Estimates, from a fitted model

For each compound: ML-estimated phonon thermal conductivity [W/(m K)]; ML-estimated rigidity modulus [gigapascals]
Ce₀.₈₈₂₇La₀.₀₂₇₃Fe₄Sb₁₁.₉₇ is 1.54, 59
CoLu₃ is 3.24, 24.9